Estimated by a model fitted to DFT

Crystal  Method  Remark  Work of separation [J/m²]
rhombohedral RbHoSe2 (11-20) deposited on hexagonal CdSe (10-10)  ML-estimated r2SCAN+rVV10  -  0.58
B2 VTc (100) deposited on tetragonal CrO2 (110)  ML-estimated r2SCAN+rVV10  -  4.76
fcc Ag (111) deposited on cubic Ni3Ge (100)  ML-estimated r2SCAN+rVV10  -  3.34
tetragonal Mo5Ge3 (110) deposited on orthorhombic BeSiN2 (010)  ML-estimated r2SCAN+rVV10  this method failed a lab check: work of separation  2.44
P63/mmc Ti(10-11) on Pm-3m Pd3Sn(110)  ML-estimated r2SCAN+rVV10  -  4.53
tetragonal FeGa3 (001) deposited on cubic CaTe (100)  ML-estimated r2SCAN+rVV10  -  0.64
P-6m2 TaN(10-11) on F-43m CdSe(111)A  ML-estimated r2SCAN+rVV10  this method failed a lab check: work of separation  2.43
Ir (111)/SiC (110) (zinc blende structure)  ML-estimated r2SCAN+rVV10  this method failed its lab check  4.14
Pm-3n Mo3Si(110) on I-42d CuAlTe2(110)  ML-estimated r2SCAN+rVV10  this method failed a lab check: work of separation  2.4
Fm-3m Rh(110) on Fm-3m Cu(100)  ML-estimated r2SCAN+rVV10  -  3.69
tetragonal Ti5Se4 (100) deposited on orthorhombic Cu2GeTe3 (101)  ML-estimated r2SCAN+rVV10  -  0.62
P63/mmc Sr(0001) on Fm-3m TiC(100)  ML-estimated r2SCAN+rVV10  -  1.59
cubic HfW2 (110) deposited on hexagonal ScB2 (10-11)  ML-estimated r2SCAN+rVV10  -  4.35
ε-Cu15Si4 (100) deposited on half-Heusler NdPdBi (100)  ML-estimated r2SCAN+rVV10  this method failed a lab check: work of separation  2.05
trigonal V6C5 (0001) deposited on tetragonal FeNi (001)  ML-estimated r2SCAN+rVV10  -  5.42
orthorhombic YAlO3 (110) deposited on rhombohedral CaCO3 (0001)  ML-estimated r2SCAN+rVV10  -  1.75
trigonal Ni2In3 (10-10) deposited on tetragonal Hf2Ge (101)  ML-estimated r2SCAN+rVV10  -  2.98
Pu2C3-type Y2C3 (110) deposited on skutterudite IrAs3 (110)  ML-estimated r2SCAN+rVV10  this method failed a lab check: work of separation  3.12
hexagonal ZrB2 (11-20) deposited on tetragonal Pd4Se (100)  ML-estimated r2SCAN+rVV10  -  4.53
cubic TmMg (100) deposited on MoSi2-type TaNi2 (001)  ML-estimated r2SCAN+rVV10  -  3.74
orthorhombic CaTi2O4 (001) deposited on C40 NbGe2 (0001)  ML-estimated r2SCAN+rVV10  -  1.88
hexagonal Sm (0001) deposited on TiSi2 (111) [Fddd]  ML-estimated r2SCAN+rVV10  -  2.73
hexagonal Tm (10-11) deposited on hexagonal MoTe2 (0001)  ML-estimated r2SCAN+rVV10  this method failed a lab check: work of separation  1.83
tetragonal Fe2B (001) deposited on triclinic HfZrO4 (001) [baddeleyite (001)]  ML-estimated r2SCAN+rVV10  this method failed a lab check: work of separation  2.29